Surrogate-model predictions

CoAl(110) (Pm-3m) on top of BaMg2Sb2(0001) (P-3m1) by ML-estimated r2SCAN+rVV10 (remark: this method failed a lab check: work of separation) → separation work 1.73 J/m²
P42/mnm NiF2(110) on Fm-3m KCl(100) by ML-estimated r2SCAN+rVV10 → separation work 0.4 J/m²
CsPbCl3(110) (Pm-3m) on top of ZnO(11-20) (P6_3mc) by ML-estimated r2SCAN+rVV10 → separation work 0.6 J/m²
interface between Rh(111) and V2C(111) by ML-estimated r2SCAN+rVV10 (remark: this method has passed no lab check, and failed one on pairs that react) → ideal work of separation (W_sep) 4.67 J/m²
P63/mmc NiSb(0001) on C2/c ZrMo2O8(20-1) by ML-estimated r2SCAN+rVV10 (remark: this method failed a lab check: work of separation) → separation work 1.82 J/m²
CaTiO3(001) (Pnma) on top of Si(100) (Fd-3m) by ML-estimated r2SCAN+rVV10 → separation work 1.37 J/m²
VB2(10-11) (P6/mmm) on top of NiCl2(0001) (R-3m) by ML-estimated r2SCAN+rVV10 (remark: this method failed a lab check: work of separation) → separation work 0.36 J/m²
RhSi(111) (P2_13) on top of NbP(001) (I4_1md) by ML-estimated r2SCAN+rVV10 → separation work 4.5 J/m²